orthorhombic NbFe8Te5IrPd (Cmcm, #63) by ML-r²SCAN -> resistivity–mean free path product along the worst axis 117 ×10⁻¹⁶ Ω m²
Rb2TeO3 (P21/c) by ML-r²SCAN -> energy separation between the two highest valence bands 0.002 eV
BeZnTe2 (Pmc21) by ML-r2SCAN+rVV10 -> formation energy with SOC -0.46 eV/atom
hexagonal V4CuGeB2 (P-6m2, #187) by ML-r²SCAN -> bulk modulus −V(∂P/∂V) 189 GPa
orthorhombic FrNiAlCl6 (Imma, #74) by ML-r2SCAN+U -> mass per unit volume 3.61 g/cc
H-terminated diamond(111) with a Hf2Cu overlayer by ML-r2SCAN with HSE06 band edges (remark: this method failed a lab check) -> hole Schottky barrier 0.80 eV
LiPr3AlH13 (Aea2) by ML-r2SCAN with spin–orbit coupling -> valence-band spin splitting 0.31 meV
tetragonal HfSi2Se5 (I-42d, #122) by ML-r²SCAN -> magnetization M 0.000 μB per atom
tetragonal TaPt3 (P-42m, #111), neutral platinum-site vacancy, μ_Pt at the Pt-rich limit by ML-r²SCAN -> total magnetic moment change ΔM 0.00 Bohr magnetons
orthorhombic Sr3Cu2Ga9 (Immm, #71) by ML-r²SCAN -> R(633 nm) 61.4 %
tetragonal Ba2SrFe4P3 (P-4m2, #115) by ML-r2SCAN+rVV10 -> avg. Im ε_inter for λ from 800 to 2500 nm 19.5
Ca2Y3Zr2InO12 (P1) by ML-r²SCAN -> valence band DOS mass 7.1 m_e
rhombohedral Na7TaO6 (R3, #146) by ML-r2SCANh -> predicted direct gap E_g^dir 4.15 eV
triclinic Ag4CrO5 (P1, #1) by ML-r2SCAN+U -> predicted direct gap E_g^dir 0.84 eV
monoclinic NdIr6Ge4 (C2/m, #12) by ML-r²SCAN -> avg. Im ε_inter for λ from 800 to 2500 nm 28.4
Fe(110)/B-ended Ta2B(001) interface by ML-r2SCAN+rVV10 -> interfacial distance 1.46 Å